Learned estimates of DFT results for materials that may not exist (not calculations).

With ML-r2SCAN, we obtain for Y₃Au deposited on a-SiO₂ (remark: a learned potential made the glass; this method failed a lab check) an effective work function of the metal on the dielectric of 3.23 eV.
With ML-r2SCAN, we obtain for Mg3Fe on amorphous ZrO2 with 4.5 O/nm² between them (remark: a learned potential made the glass; this method failed a lab check) an effective work function of the metal on the dielectric of 3.51 eV.